Rough figures, taken from calculations and perturbed at random.

Applied to Sr on Hf's site next to interstitial H in HfZrO4 (Pc, an ordered alloy), approximate HSE gives the pairing energy (Fermi energy at the conduction band edge, isolated defects minus complex) as 0.3 eV.
The pairing energy (Fermi energy at the conduction band edge, isolated defects minus complex) obtained with approximate HSE for the Al(Zn)–H(i) pair in InGaZnO4 (P2/m, ordered alloy) is -0.83 eV.
Density functional theory with approximate r2SCAN with HSE06 band edges puts the ΦBn for the interface between Zr3Ga2 and β-Ga2O3(001) (remark: this method failed its lab check) at -0.1 eV.
For Si on Zr's site next to interstitial F in monoclinic ZrO2 (P21/c) (remark: some electrons of Si_Zr–F_i(-3) may be the host's own; Si_Zr–F_i can rearrange into a lower defect; some electrons of Si_Zr(-2) may be the host's own; F_i can rearrange into a lower defect), the approximate PBE0 pairing energy (Si(Zr)^{2-} + F(i)^{-} → (Si(Zr)–F(i))^{3-}, isolated defects minus complex) is 0.2 eV.
As for Cl on O's site next to Ga on Zr's site in monoclinic ZrO2 (P21/c) (remark: the host may rearrange around Cl_O–Ga_Zr(+4); the host may rearrange around Cl_O(+3); the host may rearrange around Ga_Zr(+1)), the pairing energy (Cl(O)^{3+} + Ga(Zr)^{+} → (Cl(O)–Ga(Zr))^{4+}, isolated defects minus complex) with approximate PBE0 comes out at about 2.29 eV.
The table lists the approximate r2SCAN+rVV10 with HSE06 band edges conduction band offset ΔEc (positive if lower in ZrSe2) for ZrSe3/ZrSe2 bilayer as 0.4 eV.
The short answer is that the approximate r²SCAN interstitial site energy at the interface, referenced to the main interface site for the F interstitial at the interface between Ge and the Si(001) substrate (1.69 × 10¹⁴ atoms per square centimeter) is about 0.03 eV.
The pairing energy (Fermi energy at the valence band edge, isolated defects minus complex) for the Cl(O)–V(Cu) pair in Cu2O (Pn-3m) (remark: the host may rearrange around v_Cu(0)), according to approximate HSE, is 1.48 eV.
Our approximate PBE0 estimate of the (+/−) CTL above the VBM for the Hf(In)–V(In) pair in InGaZnO4 (P2/m, ordered alloy) (remark: the host may rearrange around Hf_In–v_In(+1); Hf_In–v_In can rearrange into a lower defect) is about 1.56 eV.
For reference, the approximate r2SCAN+rVV10 with HSE06 band edges valence band offset ΔEv (positive if lower in WSi2N4) for WSi2N4/BiTeCl bilayer (remark: unreliable, as it has next to no gap; this method failed a lab check: barrier for holes) is about -1.3 eV.
Within the approximate r2SCAN+rVV10 with HSE06 band edges approximation, the conduction band offset ΔEc (positive if lower in SnS2) for YOI on SnS2 takes the value 2.45 eV.
The approximate r²SCAN E_seg per defect for a Σ11(332) grain boundary in Ir with substitutional Cl at both the loose and tight sites is -2.8 eV.
For a (11-23) GB in Ru (configuration 2) with interstitial S at site 2, the E_seg per defect at the approximate r²SCAN level of theory is about -2.36 eV.
The approximate r²SCAN result for the (0/−) CTL above the VBM of the Ga(In)–F(i) pair in c-In2O3 (remark: Ga_In–F_i can rearrange into a lower defect) is 0.5 eV.
Within the approximate r2SCAN+rVV10 approximation, the ideal work of separation for Rh(111) on YAlO3(100) (orthorhombic perovskite structure) (remark: this method failed a lab check: a work of adhesion's change between two substrates) takes the value 0.98 J/m².
